Compound & Space group & Functional & αV/3 at 300 K [10⁻⁶/K] \\
\hline
Cd7MgSe8 & F-43m & ML-r2SCAN+rVV10 & 4 \\